A fitted model's guesses for materials that may not exist (not simulated directly).

When Hg3Co intermetallic (#223) is calculated with ML-r2SCAN+rVV10, the estimated electronic band gap is 0.00 eV.